ML-r2SCAN predicts that triclinic ordered Rb0.5Li3.5P2O7 (P-1, #2) has an effective mass of electrons of 0.59 m_e.
ML-r2SCAN gives cubic Ba2Ge(111) (Fm-3m, #225) an adsorption energy E_ads of O at the r2SCAN level of -1.12 eV.
ML-r²SCAN+rVV10 with HSE06 band edges gives substitutional Sb in trigonal Se (P3121, #152) (remark: further charges may be stable) an ε(0/-) − Ev of 0.52 eV.
ML-r2SCAN predicts that trigonal Al3Fe2Mn(11-20) (P-3m1, #164) has a vacuum work function of 4.58 eV.
ML-r²SCAN+rVV10 predicts that hexagonal BiNiLi(11-20) (P63/mmc, #194) has a vacuum work function of 4.01 eV.
ML-r2SCAN gives amorphous Sb83Mg17 oxide (remark: a learned potential made the glass) an estimated bandgap with tail states of 2.46 eV.
ML-r²SCAN+rVV10 predicts that triclinic C2H8NNaO6P2 (P-1, #2) has an estimated VBM–CBM gap of 6.08 eV.
ML-r2SCAN predicts that a single Cu ↔ Ga site swap in tetragonal Ga3CuP2O2 (P-4m2, #115) (charge: 0) has an antisite pair formation energy (nearby sites) of 0.54 eV.
ML-r2SCAN gives amorphous SiO2/HfO2 with an oxide layer of 75% Cs and 25% Al (remark: a learned potential made the glass; this method failed a lab check; the HfO2 is largely crystalline) a threshold voltage shift ΔVth of -1.750 V.
ML-r²SCAN+rVV10 gives nickel(111) bonded to platinum silicide (111) (remark: this method failed a lab check) a work of separation of 3.47 J m-2.
an ML model of a learned potential gives a-(Al2O3)0.318(Ta2O5)0.233(MgO)0.326(SiO2)0.124 a density (d) of 4.78 g/cc.
ML-r2SCAN gives the (11-21) surface of Hf6IrAs2 (P-62m) a surface energy γ of 1.86 J m-2.
ML-r2SCAN gives orthorhombic VCdNaO4 (Pnma, #62) an effective mass of electrons of 3.5 m_e.
ML-r2SCAN predicts that trigonal Ta2Sr2CsPO10 (P-3m1, #164) has an incompressibility of 78 GPa.
ML-r²SCAN+rVV10 gives amorphous Ba86Ge14 oxide (remark: a learned potential made the glass) an E_form of -2.76 eV/atom.
ML-r²SCAN+rVV10 predicts that triclinic C13H10N2O3 (P-1, #2) has an effective mass of electrons of 7.0 m_e.